Estimates from a network trained on simulations (not first-principles results):

ML-DFT-HSE06 run on BaPdSn in P213 finished: estimated band gap E_g = 0.0 eV
ML-DFT-HSE06 run on Cd33Br64 in R-3 finished: estimated band gap E_g = 1.8 eV
ML-DFT-HSE06 run on Ba2La2F11 in P32 finished: estimated band gap E_g = 1.3 eV
ML-DFT-HSE06 run on Pd7SnZr2Sb2 in I4/mmm finished: estimated band gap E_g = 0.0 eV
ML-DFT-HSE06 run on Ba2Ag2ZnO2Te2 in I4/mmm finished: estimated band gap E_g = 1.5 eV
ML-HSE06+D3 run on NbIBr3 in C2/m finished: estimated band gap E_g = 1.6 eV
ML-DFT-HSE06 run on Al7Ga3C3N6 in P-1 finished: estimated band gap E_g = 2.9 eV
ML-DFT-HSE06 run on Ca2Mn2RhF11 in P21 finished: estimated band gap E_g = 3.6 eV
ML-DFT-HSE06 run on LiTlSnTeSe4 in C2/m finished: estimated band gap E_g = 0.6 eV
ML-DFT-HSE06 run on Ra7Li14B2Se14S3 in I4/mmm finished: estimated band gap E_g = 3.0 eV
ML-DFT-HSE06 run on Mg3Mn6Nb3Mo4O26 in Pna21 finished: estimated band gap E_g = 1.9 eV
ML-DFT-HSE06 run on Ba3MgTaNbO9 in P3m1 finished: estimated band gap E_g = 4.5 eV
ML-GW (G0W0@HSE06) run on LiAc2HS3 in Immm finished: estimated band gap E_g = 2.9 eV
ML-DFT-HSE06 run on Zn2BCN in Pmmn finished: estimated band gap E_g = 0.9 eV
ML-DFT-HSE06 run on Co3PdSb8 in P2/m finished: estimated band gap E_g = 0.0 eV
ML-DFT-HSE06 run on Ba2ZnCoPb2Cl12 in P21/c finished: estimated band gap E_g = 3.9 eV
ML-evGW0 run on ZrTbSe3 in P-31m (remark: 4f levels left out) finished: estimated band gap E_g = 0.6 eV
ML-DFT-HSE06 run on Na2LaSe2 in C2/m finished: estimated band gap E_g = 0.0 eV
ML-DFT-HSE06 run on SrCa4SnSi2O8I4 in P1 finished: estimated band gap E_g = 4.5 eV
ML-DFT-HSE06 run on Ca3CrCuRuO9 in C2/m finished: estimated band gap E_g = 0.9 eV
ML-DFT-HSE06 run on TlInGe2As2O12 in P21/c finished: estimated band gap E_g = 2.5 eV
ML-DFT-HSE06 run on Ba6Ir2O7F3 in P2/m finished: estimated band gap E_g = 0.2 eV
ML-DD-r²SCANH run on SeOC in C2 finished: estimated band gap E_g = 4.3 eV
ML-DFT-HSE06 run on LaZrF7 in P21/c finished: estimated band gap E_g = 8.7 eV